Neural-network predictions for materials that may not exist (not simulated directly).

When lanthanum zirconium nickel germanide (LaZr2Ni4Ge4) (Immm, No. 71) is calculated with ML-r²SCAN, the R at λ = 650 nm is 50 %. When Ag4AuZn5 intermetallic (P4/mmm, No. 123) is calculated with ML-r²SCAN, the Poisson's ratio σ is 0.40. We ran ML-r²SCAN on Gd4Ir5Au (P42/m) and found that its N(E_F) with SOC is 0.46 per eV per atom. When SrAuZn11 (C2/m) is calculated with ML-r²SCAN, the plasma frequency along the direction where it is highest is 6.5 eV. We ran ML-r2SCAN+rVV10 on Br4 Cd1 Ge1 (C2/m, No. 12) and found that its density of states effective mass for electrons is 0.6 mₑ. We ran ML-r2SCAN+rVV10 on a film of PbFCl-type NdOCl(001) on cubic Si(111), lattice match 4 and found that its interface dipole barrier is -0.4 eV. We ran ML-r2SCAN with HSE06 band edges on the Ti vacancy in bismuth titanium oxide (Bi2TiO5) (Cmc2_1, No. 36) (in the growth limit that most favours this defect) (remark: further charges may be stable) and found that its formation energy (charge +1, Fermi level at VBM) is 3.1 eV. We ran ML-r²SCAN on lithium barium iridium fluoride (LiBaIrF6) (P-31c, No. 163) and found that its ΔE to next CB (same spin) is 0.0 eV. When a neutral Cu vacancy in KCeCuTe4 (P4/nmm) is calculated with ML-r2SCAN+rVV10, the net magnetic moment of the vacancy supercell relative to the pristine supercell is 0.00 μB. We ran ML-r²SCAN on Ga2Ag3 intermetallic (Fdd2, No. 43) and found that its product of electrical resistivity ρ and carrier mean free path λ is 14 ×10⁻¹⁶ Ω m². When BaLuHO2 (P1) is calculated with ML-r²SCAN, the energy separation between the two highest valence bands is 0.33 eV. When Ca1 Cu9 Ni5 Si2 (P6_3/mmc, No. 194) is calculated with ML-r²SCAN, the width of the photon-energy range with hyperbolic dispersion is 0.00 eV.